At the ML-r2SCAN level, Rb2ScInF6 [Fm-3m] (remark: without LO-TO splitting) shows a maximum zone-center phonon frequency (no LO-TO splitting) of 528 cm⁻¹.
According to ML-r²SCAN with HSE06's shift, non-crystalline As25Ge29Se46 (remark: a learned potential made the glass; this method failed a lab check) has an estimated E_Tauc of 1.2 eV.